| Crystal | Space group | Method | Interband ε2 (1.5 eV) |
|---|---|---|---|
| BaAu4Se4 | P-3m1 | ML-r2SCAN | 4.30 |
| monoclinic Pd7AlBi2S2 | #12 | ML-r2SCAN | 33.6 |
| rhombohedral Y3Mg16NiAu2 | #148 | ML-r2SCAN | 27.3 |
| tetragonal Y2PdPt4Au3 | #115 | ML-r2SCAN | 25.5 |
| AcHfGe2O8 | I-4m2 | ML-r2SCAN | 0.70 |
| tetragonal BaLaAu4 | #119 | ML-r2SCAN | 17.6 |
| orthorhombic Ti3Hf | #59 | ML-r2SCAN | 31.7 |
| cubic MgHfY2 | #225 | ML-r2SCAN | 23.9 |
| trigonal Y3Pd2Bi2P4 | #164 | ML-r2SCAN | 14.3 |
| orthorhombic Co5Ru6Ir | #71 | ML-r2SCAN | 57.5 |
| monoclinic La4AsPS2 | #10 | ML-r²SCAN+rVV10 | 0.404 |
| cubic LaTi2 | #227 | ML-r2SCAN | 35.4 |
| cubic V3Mo2 | #198 | ML-r2SCAN | 43.2 |
| LaScAu4In2 | R-3m | ML-r2SCAN | 22.6 |
| cubic MgIn2 | #225 | ML-r2SCAN | 34.2 |
| tetragonal Bi3Ag2Ga | #129 | ML-r2SCAN | 31.0 |